Please note that all values here are machine-learned estimates of the indicated method's results, not actual calculations or measurements. Some random noise has been added.

For the trapping energy (energy released when the neutral cluster binds one more neutral interstitial) for Ta at an interstitial site added to a vacant site bordered by three As in substitutional positions in diamond-cubic germanium, the ML-HSE value is 2.5 eV.
Checked the ML-HSE pairing energy (neutral pair from neutral constituents, > 0 is attractive) for interstitial Au next to interstitial N in diamond-cubic Ge (Fd-3m) and got 1.4 eV.
The ML-HSE complex binding energy (neutral defects, positive = bound) for V_Ge–Cr_Ge in germanium is about 1.6 eV.
ML-HSE puts the pairing energy (neutral defects, energy cost of separating the pair) for the ruthenium–sulfur complex (Ru_Si–S_Ge) in zinc-blende Si0.5Ge0.5 (ordered alloy structure) at 1.9 eV.
Result for a vacancy of Si next to Ni on Ge's site in zinc-blende SiGe (F-43m, an ordered alloy), ML-HSE level, binding energy (positive if they attract) (between neutral defects): 1.3 eV.
For a system consisting of a single GeAl3V defect in diamond cubic Si (Fd-3m), the ML-HSE cluster binding energy (isolated neutral vacancy and dopants minus the neutral cluster) is about 3.8 eV.
The ML-HSE result for the binding energy (positive if they attract) (between neutral defects) of Va_Si–Sc_Ge in zincblende Si0.5Ge0.5 (alloy in an ordered configuration) is 3.0 eV.
Going by ML-HSE, the pair binding energy for neutral defects (energy cost of separating the pair) for vanadium on Si's site next to interstitial Zr in zinc-blende SiGe (F-43m, an ordered alloy) should be about 1.7 eV.
What does ML-HSE give for the total neutral-cluster binding energy of the vacancy-dopant cluster BeNV in diamond-cubic Ge (Fd-3m)? 2.07 eV.
ML-HSE predicts the complex binding energy for neutral pair from neutral constituents (positive if bound) for a substitutional B dopant neighboring the W interstitial in diamond cubic Si (Fd-3m, No. 227) to be 1.45 eV.
For diamond cubic Si (Fd-3m) containing a single Pd interstitial attached to a complex of one vacancy and three B on adjoining lattice sites (remark: all defects neutral), we find the ML-HSE interstitial trapping energy to be about 3.6 eV.
Entry for Br on Si's site next to Y on Si's site in zinc-blende SiGe (F-43m, an ordered alloy): ML-HSE binding energy (positive if they attract) (between neutral defects) = about 1.6 eV.
Method: ML-HSE; property: binding energy (positive if they attract) (between neutral defects); structure: the C-Ca pair (C_{Si}–Ca_{Si}) in zincblende SiGe (#216, ordered arrangement of the alloy atoms); value: 0.38 eV.
